Compound & Method & Remark & Unrelaxed interfacial separation energy per unit area [J m⁻²] \\
\hline
Tl$_{3}$Nb on top of a-Al$_{2}$O$_{3}$ & ML-r2SCAN & a learned potential made the glass & 0.3 \\
PdZn on top of a-HfSiO$_{4}$ & ML-r2SCAN & a learned potential made the glass & 0.6 \\